Estimates, from a fitted model

Each compound, then its ML-estimated modulus of compression [gigapascals]
Na7Te4Br3O19 44.2
Mn4Si2O7(OH)2 99
La2Rb3Br9 16.6
Tm6CrAgO11 160
Al2WO6 232
W3Ir 352
ZnClBr 14.8
Eu2Pb2O7 160
Ba5B3ClO9 63
NbVN 262
K6Eu2Se3Br18Cl4 13.9
SrSeCl4O6 20.6
SeF4 10.8
Al4GeC4 167
Sr2CaCu2(YO4)2 117
ZnMnSe3 54